Estimates, from a fitted model

For each compound: ML-estimated energy gap [eV]; ML-estimated low-frequency dielectric constant
Te0.75S0.25 (P3_221, no. 154): 0.9 25.7
Bi2Si2Te7: 0.27 32.4
Ba6Ge6O24H12: 5.3 8.9
Sr2GdNbO6: 4.0 31.6
AgAl0.5Ga0.5Te2: 1.7 10.1
TlBi3Cl10: 3.1 19.3
Mg2Sc2GeS7: 2.5 12.5
Eu0.9Ba0.1Cu2SiS4 (P3_121, no. 152): 2.4 10.2
In4AgP4: 1.0 17.9
Ga2CoSe4: 1.9 10.8
Ba1.9Sr0.1ZnN2 (I4/mmm, no. 139): 1.3 26.6
YCu2.4Ag0.6Se3: 1.0 15.5
Cs0.9K0.1Ag2I3: 3.3 6.8
RbCs2CeCl6: 3.6 6.3
InP0.44As0.56: 0.8 13.8
Cd3As1.1P0.9: 0.19 23.7